Surrogate-model predictions

crystal; theory; remark; ideal work of separation [J/m2]
film of Nd2O2Se(0001) on MgAl2C2(0001); ML-predicted r2SCAN+rVV10; -; 1.1
film of NbSb2(20-1) on Ag(110); ML-predicted r2SCAN+rVV10; -; 1.5
film of RbGeI3(100) on YCuO2(11-22); ML-predicted r2SCAN+rVV10; -; 0.9
Pt(001) deposited on Zr-terminated SrZrO3(010); ML-predicted r2SCAN+rVV10; this method failed a lab check: a work of adhesion's change between two substrates; 1.6